Values estimated by a neural network for possibly hypothetical materials (not calculations).

Calculations on the copper aluminum oxide (011̄2) surface in R3̄m (from the bulk band edges) with ML-HSE06 yield an ionization potential of 5.71 eV.

With ML-r2SCANh, we obtain for IrRbTeO₆ in P312 an ion-clamped dielectric constant of 4.18.

Calculations on IrK₃O₅ in Cmcm with ML-r2SCAN yield a formation energy of -1.29 eV atom⁻¹.

With ML-r2SCAN+rVV10, we obtain for non-crystalline Ti₀.₈₁Zr₀.₁Bi₀.₀₆Te₀.₀₃O₁.₉₇ (remark: a learned potential made the glass) an energy of formation of -3.18 eV atom⁻¹.